# Output of a DFT surrogate (not first-principles results)

[ML-r2SCAN meta-GGA] tetragonal Fe₅IrTa₄ (P4/mmm): saturation magnetisation μ_0M_s = 0.440 T
[ML-r2SCAN meta-GGA] tetragonal Al₃B₃Mg₃Nb₃Y₇ (P4mm): stiffness coefficient c66 = 57.1 GPa
[ML-r2SCAN+rVV10 shifted to the HSE06 gap] triclinic CaCdCl₆Sr (P1): long-wavelength birefringence = 0.0177
[ML-r2SCAN meta-GGA] NaV2F11 (I4/mcm): energy separation between the two lowest conduction bands = 0.00 eV
[ML-r2SCAN meta-GGA] monoclinic CrO₈TaW₂ (P2/c): magnon energy bandwidth = 114 meV
[ML-r2SCAN meta-GGA] orthorhombic Er₅Ge₃N (Pbca): 700–1350 nm absorption cross section per volume of a sphere in water in the small-particle limit = 4.45 μm²/μm³
[ML-r2SCAN meta-GGA] tetragonal Au₃PtRu₂ (P4/mmm): stiffness coefficient c33 = 258 GPa
[ML-r2SCAN meta-GGA] tetragonal HMn₂O₆Os (I4/m): stiffness coefficient c33 = 223 GPa
[ML-r2SCAN meta-GGA] rhombohedral InLaS₆Y₂ (R3): AU = 0.236
[ML-r2SCAN meta-GGA] rhombohedral As₂BaNb₂O₁₁ (R3̄c), at a temperature of 300 K: median mean free path of heat-carrying phonons = 2.82 nm
[ML-r2SCAN meta-GGA] monoclinic Cu₂Li₃Mg₃Sc (Cm): cohesive energy of the solid = 2.43 eV/atom
[ML-r2SCAN+rVV10 shifted to the HSE06 gap] CaGaTe2 (C2): direct optical absorption onset E_onset at 1 μm⁻¹ = 1.71 eV
[ML-PBEsol+U] tetragonal GaO₆PtTa (P4₂nm): largest longitudinal piezoelectric stress constant = 0.49 C/m2
[ML-r2SCAN meta-GGA] trigonal Al₂Ga₂LaSc (P3̄m1): 400–700 nm absorption cross section per volume of a sphere in water in the small-particle limit = 13.7 μm²/μm³
[ML-r2SCAN meta-GGA] Y3Ti3Zr9Si2 (Immm): imaginary part of the interband dielectric function at 3 eV = 14.4
[ML-r2SCAN meta-GGA] orthorhombic Pd₂Pt₂Sc₇ (Imm2): DOS at EF = 0.89 per eV per atom